Estimates from a network trained on simulations for known or invented materials:

[ML-r2SCAN] BaBiScO4 (P21/m): max. phonon frequency = 680 cm^-1